As6 O24 Ti3 V2 W1 [R3]
functional: ML-r2SCAN+U
estimated Eg: 1.08 eV

Sc6 Si1 [P-1]
functional: ML-r2SCAN
estimated Eg: 0.00 eV